1. VMg5 [Cmmm]: ML-r2SCAN meta-GGA resistivity times mean free path 25 ×10⁻¹⁶ Ω m²
2. Sm5YN4 [P2/c]: ML-r2SCAN meta-GGA resistivity times mean free path 31 ×10⁻¹⁶ Ω m²
3. NbCr2Ir [Fm-3m]: ML-r2SCAN meta-GGA resistivity times mean free path 26 ×10⁻¹⁶ Ω m²
4. V2AsMg3 [Pm]: ML-r2SCAN+rVV10 resistivity times mean free path 44 ×10⁻¹⁶ Ω m²
5. Sr3LaAl8 [R3m]: ML-r2SCAN meta-GGA resistivity times mean free path 18 ×10⁻¹⁶ Ω m²
6. MoPt2 [Immm]: ML-r2SCAN meta-GGA resistivity times mean free path 9 ×10⁻¹⁶ Ω m²
7. WMnNiIr [Pmmm]: ML-r2SCAN meta-GGA resistivity times mean free path 13 ×10⁻¹⁶ Ω m²
8. MnPt2Te6 [C2/m]: ML-r2SCAN+rVV10 resistivity times mean free path 42 ×10⁻¹⁶ Ω m²
9. InZr5Bi2 [Immm]: ML-r2SCAN meta-GGA resistivity times mean free path 22 ×10⁻¹⁶ Ω m²
10. Gd9TiZnInPt3 [Cmcm]: ML-r2SCAN meta-GGA resistivity times mean free path 35 ×10⁻¹⁶ Ω m²
11. Ti3Nb3Ir2 [R32]: ML-r2SCAN meta-GGA resistivity times mean free path 15 ×10⁻¹⁶ Ω m²
12. Ca3Pt7Zn2 [R-3m]: ML-r2SCAN meta-GGA resistivity times mean free path 20 ×10⁻¹⁶ Ω m²
13. Sc2HfPt [P4/mmm]: ML-r2SCAN meta-GGA resistivity times mean free path 12 ×10⁻¹⁶ Ω m²
14. Hf3Mg4Zn2 [C2/m]: ML-r2SCAN meta-GGA resistivity times mean free path 20 ×10⁻¹⁶ Ω m²
15. Ag7V8O24 [P1]: ML-r2SCAN meta-GGA resistivity times mean free path 182 ×10⁻¹⁶ Ω m²
16. Sr9Ga22Si10Pt4 [I4mm]: ML-r2SCAN meta-GGA resistivity times mean free path 35 ×10⁻¹⁶ Ω m²
17. Ca2Zr36ScFe18 [P-1]: ML-r2SCAN meta-GGA resistivity times mean free path 32 ×10⁻¹⁶ Ω m²
18. Zr4Cu3Ga [P4/mmm]: ML-r2SCAN meta-GGA resistivity times mean free path 18 ×10⁻¹⁶ Ω m²
19. Ba4CuC2Bi [P-6m2]: ML-r2SCAN meta-GGA resistivity times mean free path 51 ×10⁻¹⁶ Ω m²
20. Ti3SnC2 [P63/mmc]: ML-r2SCAN meta-GGA resistivity times mean free path 16 ×10⁻¹⁶ Ω m²
21. YAg2Zn4 [I4/mmm]: ML-r2SCAN meta-GGA resistivity times mean free path 15 ×10⁻¹⁶ Ω m²
22. Ba2Sr6PdRh [P-3m1]: ML-r2SCAN meta-GGA resistivity times mean free path 44 ×10⁻¹⁶ Ω m²
23. Hf3Pd2Sb3 [Cmcm]: ML-r2SCAN meta-GGA resistivity times mean free path 29 ×10⁻¹⁶ Ω m²
24. Fe6Ga2B [P-62m]: ML-r2SCAN meta-GGA resistivity times mean free path 15 ×10⁻¹⁶ Ω m²